Estimated by a model fitted to DFT

Q: What does surrogate HSE06 give for a pair made of a substitutional B impurity at the Hf site and a substitutional Ti impurity at the Hf site (BHf–TiHf) in ferroelectric orthorhombic HfO2?
A: The binding energy of the complex (> 0 is attractive) for B_{Hf}^2- + Ti_{Hf}^2- -> (B_{Hf}–Ti_{Hf})^4- is -0.11 eV.

Task: estimate the ML-HSE06 result for a pair made of a substitutional P impurity at the N site and a Cl interstitial defect (P_{N}–Cl_{i}) in wurtzite GaN.
Answer: binding energy of the complex (> 0 is attractive) for P_{N}^0 + Cl_{i}^- -> (P_{N}–Cl_{i})^- 0.21 eV

Task: estimate the ML-HSE06 result for a pair made of a C monovacancy and a Cr interstitial defect (V_{C}–Cr_{i}) in 4H-SiC [P63mc, #186].
Answer: binding energy of the complex (> 0 is attractive) for neutral defects 3.79 eV

Q: What does ML-estimated HSE06 give for a pair made of a substitutional Sn impurity at the Zr site and a F interstitial defect (Sn_{Zr}–F_{i}) in monoclinic ZrO2 [P21/c, #14] (remark: shallow levels aren't counted)?
A: The (0/−) level relative to the valence band maximum is 1.27 eV.

Q: What does estimated HSE06 give for a pair made of a Te substitutional and a Li interstitial defect (Te_{Si}–Li_{i}) in diamond cubic Si?
A: The binding energy of the complex (> 0 is attractive) for Te_{Si}^0 + Li_{i}^+ -> (Te_{Si}–Li_{i})^+ is 0.43 eV.